# Machine-learning estimates for known or invented materials

AgLiTcBr6 (P312)
functional: ML-r²SCAN+rVV10
energy of formation: -0.80 eV/atom

Lu3Be on top of hafnium oxide
functional: ML-DFT (r2SCAN)
remark: a learned potential made the glass
unrelaxed work of separation: 4.16 J/m²

LaSc0.5Al0.5O3/lanthanum scandate heterostructure, coherently strained to (001)-oriented NaNbO3
functional: an ML model of a dielectric-dependent hybrid with spin–orbit coupling
remark: this method failed a lab check
electron barrier from the first layer into the second: -0.12 eV

GaSb0.625As0.375/Ga0.625In0.375P heterostructure, coherently strained to (001)-oriented InP
functional: ML-HSE06 with spin–orbit coupling
remark: this method failed a lab check
electron barrier from the first layer into the second: -0.02 eV